Rough figures, taken from calculations and perturbed at random

Crystal & Symmetry & System & Method & Result \\
\hline
4H-SiC & - & N-O pair ($\mathrm{N_{C}}$–$\mathrm{O_{i}}$) & approximate DFT-HSE06 & association energy for $\mathrm{N_{C}}^{+}$ + $\mathrm{O_{i}}^{0}$ ⇌ ($\mathrm{N_{C}}$–$\mathrm{O_{i}}$)$^{+}$ (positive means attraction) 0.59 eV \\
θ-Al2O3 & C2/m & Ga on Al's site next to N on O's site & approximate DFT-HSE06 & association energy for $\mathrm{Ga_{Al}}^{0}$ + $\mathrm{N_{O}}^{0}$ ⇌ ($\mathrm{Ga_{Al}}$–$\mathrm{N_{O}}$)$^{0}$ (positive means attraction) 0.35 eV \\
monoclinic ZrO$_{2}$ & - & Al-H pair ($\mathrm{Al_{Zr}}$–$\mathrm{H_{i}}$) & approximate DFT-HSE06 & association energy for E$_{F}$ at the CBM (positive means attraction) -0.27 eV \\
monoclinic HfO$_{2}$ & P2$_{1}$/c & La-Cu pair ($\mathrm{La_{Hf}}$–$\mathrm{Cu_{i}}$) & approximate DFT-HSE06 & association energy for $\mathrm{La_{Hf}}^{-}$ + $\mathrm{Cu_{i}}^{-}$ ⇌ ($\mathrm{La_{Hf}}$–$\mathrm{Cu_{i}}$)$^{2-}$ (positive means attraction) -0.34 eV \\